Ca3Pt3Se8 [Immm] / ML-r2SCAN / reflectance (633 nm): 37.4 %
Mo6GaAl [Pm-3] / ML-r2SCAN / reflectance (633 nm): 58.6 %
Mg4PdAg2Au [R-3m] / ML-r2SCAN / reflectance (633 nm): 74.6 %
Au3GeSb [P21/m] / ML-r2SCAN / reflectance (633 nm): 63.6 %
Bi3Ni [P42/mnm] / ML-r2SCAN / reflectance (633 nm): 64.7 %
LaIrPd2Al4 [No. 166] / ML-r2SCAN / reflectance (633 nm): 52.9 %
Mg2ZnGa6Au [No. 63] / ML-r2SCAN / reflectance (633 nm): 77.2 %
La2RhPd3Sb4 [No. 115] / ML-r2SCAN / reflectance (633 nm): 49.1 %
YCuAl3 [No. 10] / ML-r2SCAN / reflectance (633 nm): 57.1 %
Ca3Mg9Pd2 [No. 71] / ML-r2SCAN / reflectance (633 nm): 82.0 %
La2Pd3C [No. 69] / ML-r2SCAN / reflectance (633 nm): 47.5 %
Al2Ga4Pt6Au9 [P-4m2] / ML-r2SCAN / reflectance (633 nm): 62.0 %
Zn2Sn2Sb3N [No. 2] / ML-r2SCAN / reflectance (633 nm): 45.1 %
SrMg8Ge4 [I4/mmm] / ML-r2SCAN / reflectance (633 nm): 54.6 %
SrMgRhSn2 [No. 129] / ML-r2SCAN / reflectance (633 nm): 52.0 %
YPt2Al2 [No. 12] / ML-r2SCAN / reflectance (633 nm): 59.1 %